Machine-learning estimates, not calculations

With surrogate HSE06 hybrid DFT, we obtain for Ga on O's site next to S on O's site in alpha-quartz SiO2 in P3221 a binding energy (positive if they attract) (between neutral defects) of 1.02 eV.